| compound | symmetry | case | method | ΔE<sub>f</sub> [eV] |
|---|---|---|---|---|
| ScAgS<sub>2</sub> | P3m1 | neutral missing Ag atom (v<sub>Ag</sub>), Ag-rich chemical potentials | ML-r²SCAN | 0.70 |
| Sr<sub>3</sub>N<sub>8</sub>Te<sub>3</sub> | P-3m1 | neutral missing Sr atom (v<sub>Sr</sub>), Sr-rich chemical potentials | ML-r²SCAN+rVV10 | 6.16 |
| Hf<sub>4</sub>NSe<sub>5</sub> | C2/m | neutral missing N atom (v<sub>N</sub>), N-rich chemical potentials | ML-r²SCAN | 4.12 |
| MgRh2Cu | R-3m | neutral Mg vacancy, Mg-rich | ML-r²SCAN | 2.72 |
| Sc2Rh5PB2 | Pmmm | neutral Sc vacancy, Sc-rich | ML-r²SCAN | 3.65 |
| AlAs (aluminum arsenide) | F-43m | neutral missing Al atom (v<sub>Al</sub>), Al-rich chemical potentials | ML-r²SCAN | 4.71 |
| U<sub>2</sub>CoCa<sub>4</sub>Ge<sub>2</sub> | I4/mmm | neutral missing Co atom (v<sub>Co</sub>), Co-rich chemical potentials | ML-r²SCAN | 0.92 |
| CdMg<sub>3</sub>O<sub>4</sub> | P3m1 | neutral missing Mg atom (v<sub>Mg</sub>), Mg-rich chemical potentials | ML-r²SCAN | 8.55 |
| Sr3Zn3Te2O12 | Ia-3d | neutral O vacancy, O-rich | ML-r²SCAN | 3.66 |
| MgGa<sub>2</sub>O<sub>2</sub> | Cm | neutral missing O atom (v<sub>O</sub>), O-rich chemical potentials | ML-r²SCAN | 4.97 |
| LaTaN2 | Pnma | neutral N vacancy, N-rich | ML-r²SCAN | 3.38 |
| Ca<sub>2</sub>PO<sub>3</sub>V | Pnma | neutral missing Ca atom (Va<sub>Ca</sub>), Ca-rich chemical potentials | ML-r²SCAN | 5.09 |
| rock salt nickel(II) oxide | - | neutral missing Ni atom (v<sub>Ni</sub>), Ni-rich chemical potentials | ML-r²SCAN | 3.14 |
| Mg<sub>9</sub>AlIn<sub>2</sub>Ag<sub>3</sub>Se<sub>6</sub>S<sub>12</sub> | P-1 | neutral missing Se atom (v<sub>Se</sub>), Se-rich chemical potentials | ML-r²SCAN | 0.51 |
| La<sub>2</sub>CaSnO<sub>6</sub> | P2<sub>1</sub>/c | neutral missing O atom (v<sub>O</sub>), O-rich chemical potentials | ML-r²SCAN+rVV10 | 5.27 |
| Nb<sub>5</sub>Tl<sub>2</sub>Te<sub>2</sub> | P6<sub>3</sub>mc | neutral missing Te atom (v<sub>Te</sub>), Te-rich chemical potentials | ML-r²SCAN | 2.92 |